Estimates for ideal, clean interfaces

the ZrTe3 (001)/PrHg (100) interface was studied in ML-r2SCAN+rVV10, where its work of separation equals 1.85 J/m². the BaNb4O6 (100)/Li3TaO4 (001) interface was studied in ML-r2SCAN+rVV10 (remark: this method failed a lab check: work of separation), where its work of separation equals 2.94 J/m². Pm-3n Nb3Au(100) on Cmcm Ca3VN3(100) was studied in ML-r2SCAN+rVV10 (remark: this method failed a lab check: work of separation), where its work of separation equals 1.46 J/m². Fm-3m RbCl(100) on Fm-3m BaSe(100) was studied in ML-r2SCAN+rVV10, where its work of separation equals 0.55 J/m². Within ML-r2SCAN+rVV10, the BaO2 (001)/Ba3GeO (010) interface is found to have a work of separation of 0.76 J/m². the Ti6O (0001)/Ta3AlC2 (0001) interface was studied in ML-r2SCAN+rVV10, where its work of separation equals 5.22 J/m². Within ML-r2SCAN+rVV10, the TiSi (110)/ZnSnF6 (01-12) interface (remark: this method failed a lab check: work of separation) is found to have a work of separation of 0.84 J/m². the cubic GaN (110)/YScO3 (100) interface was studied in ML-r2SCAN+rVV10, where its work of separation equals 2.02 J/m². the KMnF3 (100)/BaWO4 (001) interface was studied in ML-r2SCAN+rVV10, where its work of separation equals 0.92 J/m². the cubic TaN (100)/Ni3Se2 (01-12) interface was studied in ML-r2SCAN+rVV10, where its work of separation equals 1 J/m². Within ML-r2SCAN+rVV10, the MgI2 (0001)/tetragonal ZrO2 (100) interface is found to have a work of separation of 0.39 J/m². Within ML-r2SCAN+rVV10, the Pd4S (110)/Te (10-10) interface (remark: this method failed a lab check: work of separation) is found to have a work of separation of 2.21 J/m². Within ML-r2SCAN+rVV10, C2/c ZnSiO3(110) on I-42d CuInS2(101) is found to have a work of separation of 0.9 J/m². Within ML-r2SCAN+rVV10, the Ir (111)/RuAl (100) interface is found to have a work of separation of 5.34 J/m². Within ML-r2SCAN+rVV10, the CoSi (110)/LuS (100) interface is found to have a work of separation of 2 J/m². Within ML-r2SCAN+rVV10, the VIr3 (110)/HgF2 (110) interface (remark: this method failed a lab check: work of separation) is found to have a work of separation of 2.98 J/m². the RuAl (110)/LaInO3 (001) interface was studied in ML-r2SCAN+rVV10 (remark: this method failed a lab check: work of separation), where its work of separation equals 2.22 J/m². the Co2Si (100)/β-W (110) interface was studied in ML-r2SCAN+rVV10, where its work of separation equals 5.85 J/m². Within ML-r2SCAN+rVV10, the LaMg2 (100)/Ti2O3 (0001) interface is found to have a work of separation of 2 J/m². Within ML-r2SCAN+rVV10, the Th (111)/Ba2ZrS4 (001) interface (remark: this method failed a lab check: work of separation) is found to have a work of separation of 1.02 J/m². the Pd3Te2 (021)/PaAs2 (001) interface was studied in ML-r2SCAN+rVV10, where its work of separation equals 1.48 J/m². Within ML-r2SCAN+rVV10, the Nb3S4 (10-10)/hexagonal La (0001) interface is found to have a work of separation of 2.22 J/m². Fd-3m Ca2Ta2O7(100) on Fm-3m Rb2TeCl6(100) was studied in ML-r2SCAN+rVV10, where its work of separation equals 0.75 J/m². Within ML-r2SCAN+rVV10, the PtSn (10-11)/MgSe (100) interface (remark: this method failed a lab check: work of separation) is found to have a work of separation of 1 J/m². the Pd (001)–TaB (111) (CrB structure) interface was studied in ML-r2SCAN+rVV10 (remark: this method has passed no lab check, and failed one on pairs that react), where its work of separation equals 4.89 J/m². Within ML-r2SCAN+rVV10, the CoGe (110)/TbN (100) interface (remark: this method failed a lab check: work of separation) is found to have a work of separation of 1.92 J/m². the Cr5B3 (001)/Pt (100) interface was studied in ML-r2SCAN+rVV10, where its work of separation equals 6.31 J/m². Within ML-r2SCAN+rVV10, the PdSb2 (100)/monoclinic Al2O3 (100) interface (remark: this method failed a lab check: work of separation) is found to have a work of separation of 0.3 J/m². Within ML-r2SCAN+rVV10, the CaSnF6 (11-20)/WSe2 (0001) interface is found to have a work of separation of 0.17 J/m². Within ML-r2SCAN+rVV10, the Al2TiO5 (011)/Ca2GeO4 (100) interface is found to have a work of separation of 0.91 J/m². Within ML-r2SCAN+rVV10, the AuSn4 (001)/YCuO2 (10-10) interface (remark: this method failed a lab check: work of separation) is found to have a work of separation of 0.64 J/m². Within ML-r2SCAN+rVV10, Pm-3m ZrIr3(100) on Fm-3m Rb2S(111) (remark: this method failed a lab check: work of separation) is found to have a work of separation of 0.56 J/m².